The numbers that follow are not calculations or measurements: all are machine-learned estimates of what the specified method would give. Some random noise has been added.

The ML-r2SCAN+rVV10 number for the separation energy per unit area (after relaxation, impurity kept on the side that minimizes the energy) of the Nb(110)/Zr-ended CaZrO3(010) (orthorhombic perovskite structure) junction incorporating P at 0.62 monolayer coverage (remark: this method failed a lab check: a work of adhesion's change between two substrates) is 0.9 J/m².
The ML-r2SCAN number for the work of adhesion (energy per area to part the interface into relaxed surfaces, leaving the impurity where the energy is lower) of a film of Os(0001) on B-ended aluminium diboride-type NbB2(0001) with 3.4 Al atoms per square nanometre at the interface (remark: not checked against measurements) is 1.7 J/m².
The value we adopt for the ML-r2SCAN relaxed work of separation (impurity left on the energetically preferred surface) of the interface between Fe(110) and PtCoO2(11-20) (delafossite structure) containing 0.38 ML of Si (remark: not checked against measurements) is 2.56 J/m².
Here the relaxed work of separation (impurity left on the energetically preferred surface) for the Pt3Sn(111)/InTaO4(010) (wolframite structure) boundary decorated with B at 0.20 monolayer coverage (remark: not checked against measurements) is given by ML-r2SCAN as 1.2 J/m².
Method: ML-r2SCAN; property: relaxed adhesion energy (work per area to split the interface, minimized over which surface keeps the impurity); structure: the interface between Cr(110) and rock salt-type VN(110) containing 0.33 ML of C (remark: not checked against measurements); value: about 3.4 J/m2.
Result for the interface between Cu(001) and B-ended TaB2(0001) (aluminium diboride structure) containing 0.55 ML of Ti (remark: not checked against measurements), ML-r2SCAN level, relaxed work of adhesion: about 2.9 J/m².
Going by ML-r2SCAN+rVV10, the relaxed separation energy per unit area for the Sb(0001)/Si-ended W5Si3(110) (W5Si3 structure) interface with F at a dose of 1.3e15 cm^-2 (remark: this method has passed no lab check, and failed one on pairs that react) should be 0.5 J/m².
ML-r2SCAN+rVV10 work of separation (relaxed, with the impurity staying on whichever surface gives the lower energy) for the NiAl(110)-on-Ti2N(110) (anti-rutile structure) interface carrying N at a dose of 6.3e14 cm^-2 (remark: this method has passed no lab check, and failed one on pairs that react): 2.3 J/m².
